Machine-learning estimates, not calculations

Within ML-estimated r2SCAN+rVV10, a ZrSi2(001) (Cmcm)/CsF(100) (Fm-3m) stack (remark: this method failed a lab check: work of separation) is found to have an interfacial work of separation of 0.6 J/m².
Within ML-estimated r2SCAN+rVV10, a NbGa3(101) (I4/mmm)/NdCd(100) (Pm-3m) stack is found to have an interfacial work of separation of 3 J/m².
Pnma TiB(101) on P63/mmc AlTi4N3(0001) was studied in ML-estimated r2SCAN+rVV10, where its interfacial work of separation equals 4.7 J/m².
a NbO(110) (Pm-3m)/TaO2(100) (P4_2/mnm) stack was studied in ML-estimated r2SCAN+rVV10, where its interfacial work of separation equals 1.4 J/m².
Within ML-estimated r2SCAN+rVV10, Ag(111)/antifluorite-type Na2O(111) (remark: this method failed a lab check: a work of adhesion's change between two substrates) is found to have an interfacial work of separation of 0.5 J/m².
Fm-3m Li2S(110) on Pnma LaScO3(100) was studied in ML-estimated r2SCAN+rVV10, where its interfacial work of separation equals 1.3 J/m².
Within ML-estimated r2SCAN+rVV10, a Sr3SiO(100) (Pnma)/ZnAl2S4(110) (Fd-3m) stack is found to have an interfacial work of separation of 1.4 J/m².
Within ML-estimated r2SCAN+rVV10, NiAl(110)/TiAl-terminated antiperovskite-type Ti3AlN(111) (remark: this method has passed no lab check, and failed one on pairs that react) is found to have an interfacial work of separation of 3.7 J/m².
Within ML-estimated r2SCAN+rVV10, a Co(111) (Fm-3m)/TiO2(110) (P4_2/mnm) stack (remark: this method failed a lab check: work of separation) is found to have an interfacial work of separation of 1.3 J/m².
an AgAlTe2(103) (I-42d)/SnSe(111) (Cmcm) stack was studied in ML-estimated r2SCAN+rVV10, where its interfacial work of separation equals 0.5 J/m².
P4/mmm NbIr(101) on P6222 NbGe2(10-11) was studied in ML-estimated r2SCAN+rVV10, where its interfacial work of separation equals 3.6 J/m².
a NdGa2(10-12) (P6/mmm)/ThOS(001) (P4/nmm) stack was studied in ML-estimated r2SCAN+rVV10 (remark: this method failed a lab check: work of separation), where its interfacial work of separation equals 1.2 J/m².